Calculated results with some random noise added

- baddeleyite-type HfO2, nearest-neighbor pair of an extra, interstitial copper atom and strontium in place of one hafnium atom: approximate HSE06 (remark: the host may rearrange around Sr_Hf(+2)) binding energy (Fermi level at the host's own trapped hole's level) -1.01 eV
- rutile TiO2, substitutional Nb on the Ti sublattice paired with a vacancy on the O site: approximate HSE06 (remark: sensitive to the host's soft mode) binding energy (positive if they attract) (Nb_Ti(0) + v_O(0) → Nb_Ti–v_O(0)) -0.52 eV
- 4H-SiC [P63mc], B occupying one Si site immediately neighbouring the Si monovacancy: approximate HSE06 (remark: B_Si–v_Si(0) can rearrange into a lower defect; B_Si–v_Si can rearrange into a lower defect; v_Si can rearrange into a lower defect) pair binding energy at total charge 0 0.82 eV
- alpha-Al2O3 [R-3c], 1NN complex of the H_i defect with a vacant Al site: approximate HSE06 (remark: v_Al can rearrange into a lower defect) binding energy of the complex formed via v_Al(-1) + H_i(+1) → v_Al–H_i(0) 2.06 eV
- zinc-blende GaP, cadmium replacing a gallium atom paired with interstitial hydrogen: approximate HSE06 binding energy when E_F lies at the conduction band's bottom -0.23 eV
- antiferrodistortive SrTiO3, Nb_Ti-H_i complex: approximate HSE06 (remark: sensitive to the host's soft mode; the perfect host can distort, which the reference lacks) binding energy (positive if they attract) (Fermi level at the host's own trapped hole's level) -0.45 eV
- bixbyite In2O3, substitutional C on the O site paired with Ti occupying one In site at nearest-neighbour distance: approximate HSE06 association energy for C_O(+2) + Ti_In(+1) + 2 e⁻ → C_O–Ti_In(+1) 0.04 eV
- wurtzite ZnO, nearest-neighbor pair of Li in place of one Zn atom and a Cu_Zn substitution: approximate HSE06 (remark: Li_Zn probably holds its hole too weakly here) binding energy (positive if they attract) (Cu_Zn(0) + Li_Zn(-1) → Cu_Zn–Li_Zn(-1)) 0.2 eV
- hafnon, HfSiO4, P on Si's site next to a vacancy of Si: approximate HSE06 (remark: P_Si–v_Si(-5) has rearranged away from the named sites; P_Si–v_Si(-5) may not be converged; P_Si–v_Si can rearrange into a lower defect; some electrons of P_Si(-5) may be the host's own; P_Si(-5) may not be converged; v_Si(-4) may not be converged; v_Si can rearrange into a lower defect) equilibrium binding energy at the conduction band's bottom -2.81 eV
- wurtzite AlN, Ga on Al's site next to a vacancy of Al: approximate HSE06 (remark: Ga_Al–v_Al can rearrange into a lower defect; v_Al can rearrange into a lower defect) charge-conserving binding energy for Ga_Al(0) + v_Al(-1) → Ga_Al–v_Al(-1) 0.11 eV
- silicon, N_i defect adjacent to substitutional Te on the Si site: approximate HSE06 binding energy of the +1 complex 1.56 eV